Machine-learning estimates, not calculations

compound  space group  case  functional  complex binding energy ((Sc_Hf–vanadium_i) (q = +2) formed from Sc_Hf (q = -1) + vanadium_i (q = +3), positive = bound) [eV]
hafnium oxide  Pca21  complex formed by a Sc-on-Hf substitution and a vanadium interstitial defect  ML-estimated DFT-HSE06  0.96